Estimates for ideal, clean interfaces

Within ML-predicted r2SCAN+rVV10, Pm-3m ThTe(100) on Fm-3m ScSe(100) is found to have a separation work of 1.9 J/m².
a cubic TaIr3(111)/cubic Pd3Sn(111) stack was studied in ML-predicted r2SCAN+rVV10, where its separation work equals 4.5 J/m².
an orthorhombic YGe3(010)/cubic CdS(110) stack was studied in ML-predicted r2SCAN+rVV10 (remark: this method failed a lab check: work of separation), where its separation work equals 1.4 J/m².
a hexagonal AuSn(0001)/monoclinic Hf2Te(001) stack was studied in ML-predicted r2SCAN+rVV10, where its separation work equals 1.4 J/m².
Within ML-predicted r2SCAN+rVV10, a tetragonal V3B2(201)/cubic InP(110) stack (remark: this method failed a lab check: work of separation) is found to have a separation work of 2.6 J/m².
Within ML-predicted r2SCAN+rVV10, a cubic Au(111)/tetragonal CuInSe2(101) stack (remark: this method failed a lab check: work of separation) is found to have a separation work of 0.9 J/m².
Im-3m W(110) on P63/mcm Sc5Si3(0001) was studied in ML-predicted r2SCAN+rVV10, where its separation work equals 4.1 J/m².
Within ML-predicted r2SCAN+rVV10, the W(110)/Sc-terminated ScB2(11−21) interface (remark: this method has passed no lab check, and failed one on pairs that react) is found to have an ideal work of separation (W_sep) of 2.9 J/m².
Cmcm NaAlF4(010) on P4/nmm WO3(001) was studied in ML-predicted r2SCAN+rVV10, where its separation work equals 0.2 J/m².
Within ML-predicted r2SCAN+rVV10, a cubic TiRu(110)/cubic Nb(100) stack is found to have a separation work of 4.2 J/m².
the Li(110)/YTaO4(−111) interface was studied in ML-predicted r2SCAN+rVV10 (remark: this method failed a lab check: a work of adhesion's change between two substrates), where its ideal work of separation (W_sep) equals 1.2 J/m².
Within ML-predicted r2SCAN+rVV10, a tetragonal ZnGa2S4(100)/orthorhombic PtF4(110) stack is found to have a separation work of 0.8 J/m².